# Machine-learning estimates for real and hypothetical materials

formula  space group  system  functional  remark  result
MnSrO2  Pmmn, no. 59  -  ML-r2SCAN meta-GGA  -  bulk modulus 114 GPa
CoSi2(110)/monolayer arsenene contact  -  -  ML-r2SCAN+rVV10 with HSE06 band edges  this method failed a lab check  electron Schottky barrier 0.74 eV
In0.5625Al0.3125Ga0.125P/In0.125Ga0.875As0.6875Sb0.3125 heterostructure, (001) orientation, at the in-plane lattice constant of AlAs0.25P0.75  -  -  ML-HSE06 + SOC  this method failed a lab check  conduction band offset of In0.125Ga0.875As0.6875Sb0.3125 with respect to In0.5625Al0.3125Ga0.125P -0.15 eV
CdBa11Te4O24  I4_1/a, no. 88  -  ML-r2SCAN+rVV10  -  electron effective mass 0.52 m_0
amorphous Ge21Ga7Si9Se63  -  -  ML-r2SCAN+D3  a learned potential made the glass  predicted band gap excluding tail states 1.77 eV
Ni8MnLa3  R3m, no. 160  -  ML-r2SCAN meta-GGA  -  bulk modulus 116 GPa
Rb6Sb2O9  Imm2, no. 44  -  ML-r2SCAN meta-GGA  -  formation energy from the elements -1.53 eV/atom
In0.375Ga0.625P0.5Sb0.5/CdS heterostructure, (001) orientation, at the in-plane lattice constant of CdS  -  -  ML-HSE06 + SOC  this method failed a lab check  conduction band offset of CdS with respect to In0.375Ga0.625P0.5Sb0.5 -0.51 eV
amorphous gallium zinc indium oxide (Zn/(Ga+Zn+In) = 0.21, In/(Ga+Zn+In) = 0.19)  -  -  ML-r2SCAN+rVV10  a learned potential made the glass  ΔEf -1.88 eV/atom
Pt(001)/MoSi-terminated Mo5Si3(110) (W5Si3 structure) interface  -  -  ML-r2SCAN+rVV10  this method failed a lab check  work of separation 5.18 J m⁻²
a-Te0.46Se0.43Ge0.11  -  -  ML-r2SCAN meta-GGA  a learned potential made the glass  zero-frequency dielectric constant 19.9
TiBaO3(01-12) surface  R-3, no. 148  from the bulk band edges  ML-HSE06 hybrid DFT  -  valence band maximum below the vacuum level 5.54 eV
TiMg3O5  Cmcm, no. 63  -  ML-r2SCAN meta-GGA  -  electron effective mass 2.04 m_0
BaO  P63/mmc  interstitial Li  ML-HSE06 hybrid DFT  further charges may be stable  ε(+/0) − Ev 3.82 eV
Rh8Ag7KS16  Cm, no. 8  -  ML-HSE06 hybrid DFT  -  predicted band-gap energy 1.29 eV
ScKO2  R-3m, no. 166  -  ML-r2SCAN meta-GGA  -  r2SCAN-calculated ε_inf 3.62
ZnNi8Co3(PO4)8  P1  -  ML-r2SCAN+U  -  hole effective mass 17.2 m_0
AlAs1−xPx (x = 0.9375)/AlxGa1−xP (x = 0.375) heterostructure, (001) orientation, at the in-plane lattice constant of AlP  -  -  ML-HSE06 + SOC  this method failed a lab check  conduction band offset of Al0.375Ga0.625P with respect to AlAs0.0625P0.9375 0.36 eV
CsTl2ZnBr5  I4/mcm  -  ML-r2SCAN+rVV10  without LO-TO splitting  highest phonon wavenumber at q = 0 (without LO–TO splitting) 222 cm^-1
cubic NaCl(110) on top of tetragonal AgIn5Se8(001)  -  -  ML-r2SCAN+rVV10 with HSE06 band edges  -  valence band offset of NaCl with respect to AgIn5Se8 -1.82 eV
NaBeAsGeN4  Pc, no. 7  -  ML-G0W0 with spin-orbit coupling  -  predicted band-gap energy 4.94 eV
amorphous hafnium aluminum oxynitride (Hf0.51Al0.49O0.896N0.573)  -  -  ML-r2SCAN meta-GGA  a learned potential made the glass  zero-frequency dielectric constant 16.6
interface between PdBi2 and Ge(111)  -  -  ML-r2SCAN meta-GGA  -  energy per unit interface area 0.51 J m⁻²
Pnma BaI2(100) on R-3m Bi2Se3(0001)  -  -  ML-r2SCAN+rVV10  this method failed a lab check  work of separation 0.18 J m⁻²
P-3m1 PtSe2(0001) on P212121 ZnO2H2(010)  -  -  ML-r2SCAN+rVV10 with HSE06 band edges  this method failed a lab check  electron Schottky barrier 2.46 eV
Cr4TlCuS8  F-43m, no. 216  -  ML-r2SCAN meta-GGA  -  bulk modulus 87 GPa
β-AlGaO3/β-Al1.5Ga0.5O3 on β-AlIn0.25Ga0.75O3(−201)  -  -  an ML model of a dielectric-dependent hybrid + SOC  this method failed a lab check  conduction band offset of β-Al1.5Ga0.5O3 with respect to β-AlGaO3 0.38 eV
Ba2Zr7O16  R-3  interstitial Ba, in the growth that favours it most  ML-r2SCAN with HSE06 band edges  further charges may be stable  defect formation enthalpy with the Fermi energy at midgap 4.80 eV
hexagonal Ti(0001) on rhombohedral Sb2Te3(0001)  -  -  ML-r2SCAN+rVV10 with HSE06 band edges  this method failed a lab check  electron Schottky barrier -0.23 eV
Ta6Ba4O19  I23, no. 197  -  ML-r2SCAN meta-GGA  -  hole effective mass 3.05 m_0
AcLaTeO2  P63/mmc  (10-12) surface, from the bulk band edges  ML-r2SCAN meta-GGA  -  valence band maximum below the vacuum level 3.95 eV
a-ZrTiSiOx (Zr:Ti:Si = 51:41:8)  -  -  ML-r2SCAN meta-GGA  a learned potential made the glass  zero-frequency dielectric constant 23.2